# Predictions of a model fitted to DFT

We ran ML-r2SCAN with hybrid band edges on Sn₀.₇P₀.₃O₂.₁₅/GaN (remark: a learned potential made the glass; this method failed a lab check) and found that its ΔEc (Sn₀.₇P₀.₃O₂.₁₅ minus GaN) is -0.2 eV.
We ran ML-r²SCAN on the (112̄1) Ca1 F1 N3 surface in P6̄m2, No. 187 and found that its surface energy σ is 0.3 J/m2.